ML-HSE06 predicts that Y3TiO7 (#12) has a high-frequency dielectric constant ε_∞ of 4.43. ML-r²SCAN predicts that Ca2Rh4GaSi3 (#115) has an incompressibility of 139 GPa. ML-DD-r2SCANH with spin-orbit coupling predicts that MgCu3TeAsSe3S2 (#2) has an estimated bandgap energy of 0.87 eV. ML-r²SCAN gives Sc3PdIn8 (#127) an incompressibility of 73 GPa. ML-r²SCAN gives Ba6Pd (Pnma) an ω_p of 1.20 eV. ML-r2SCAN+rVV10 predicts that AlSiYOxNy glass (Al:Si:Y = 52:27:21, O:N = 84:16) (remark: a learned potential made the glass) has a material density of 3.49 g/cm^3. ML-r²SCAN predicts that ordered CeMg1.5Cd0.5Ga3Cu2 (#123) has an electron-phonon resistivity at 300 K of 23.4 micro-ohm cm. ML-GGA-PBEsol predicts that La2Si3 (#44) has an electron-phonon resistivity at 300 K of 58 micro-ohm cm. ML-r2SCAN+U predicts that Ni13Rh2O16 (#166) has an incompressibility of 200 GPa. ML-r2SCAN+rVV10 with HSE06 band edges gives the 1L-InSe/Pd(111) interface (remark: this method failed a lab check) an n-type SBH of 0.65 eV. ML-HSE06 gives N_{S} in CuScS2 (#156) (remark: further charges may be stable) a transition level ε(0/-1) measured from the VBM of 0.02 eV. ML-PBEsol with spin–orbit coupling gives Sr5Al5Ge (#187) an electron-phonon resistivity at 300 K of 68 micro-ohm cm. ML-r²SCAN gives As at infinite dilution in fcc copper a dissolution energy from the elemental solute of 0.36 eV. ML-r²SCAN gives Ba15Ho6Ir2Cl6O25 (P-1) a rigidity modulus of 37.3 GPa. ML-r²SCAN predicts that MgBe2As2 (#164) has a Tr(κ_L)/3 of the isotopically pure material at 300 K (BTE, r2SCAN functional) of 12.1 W/mK. ML-r2SCAN+rVV10 predicts that the 1L-ZrS2/Y(0001) interface has a work of separation without relaxation of 3.01 J/m^2. ML-r²SCAN gives Li2U2O7 (#12) a hole effective mass of 2.70 m_e. ML-r²SCAN predicts that InGa2O4 (#12) (temperature: 300) has a Tr(κ_L)/3 of the isotopically pure material at 300 K (BTE, r2SCAN functional) of 12.0 W/mK. ML-r2SCAN, quasi-harmonic to first order gives Zr5CTe3 (#62) a mean linear thermal expansion coefficient at 300 K from r2SCAN of 10.2 10⁻⁶/K. ML-r2SCAN+rVV10 with HSE06 band edges gives Pnma GeSe(001) on F-43m LiZnN(110) a hole barrier from GeSe into LiZnN of 0.60 eV. ML-r²SCAN gives As3P3N10 (#1) a heat of formation of -0.08 eV atom⁻¹. ML-r²SCAN predicts that a TiH2/3C-SiC(110) Schottky contact has an interfacial energy γ of 1.86 J/m^2. ML-r²SCAN gives Lu3Al on amorphous Al2O3 (remark: a learned potential made the glass; this method failed a lab check) a WF_eff of 3.43 eV. ML-r²SCAN predicts that the (210) surface plane of MgRhP (#62) has a work function of 4.20 eV. ML-HSE06 with spin–orbit coupling predicts that Si0.78125Ge0.21875/Si0.5Ge0.5 on Si0.40625Ge0.59375(001) (remark: this method failed a lab check) has a hole barrier from Si0.78125Ge0.21875 into Si0.5Ge0.5 of -0.14 eV. ML-r²SCAN gives Pd4Au3Pb (#5) a rigidity modulus of 32.5 GPa. ML-r2SCAN with HSE06's shift predicts that In0.44W0.36Al0.2O2.04 glass (remark: a learned potential made the glass; this method failed a lab check) has an estimated optical band gap E_g from the Tauc plot of 4.04 eV. ML-r2SCAN+U gives GaCrWO6 (#102) (T/K = 300) a κ_lat without phonon-isotope scattering of 12.4 W/mK. ML-r²SCAN predicts that the (0001) surface plane of YMg2Zn9 (#166) has a work function of 3.92 eV. ML-r2SCAN on a learned potential's paths predicts that interstitial Al diffusion in Nb28Al9SiC21 (#194) (path: the easiest) has a diffusion barrier of 0.39 eV. ML-r²SCAN gives Ba14Ca21Ir31W (#4) an ω_p of 1.51 eV. ML-HSE06, on the structure from r2SCAN predicts that Ti3Ge7O20 (#121) has a HSE06 electronic dielectric constant of 3.98.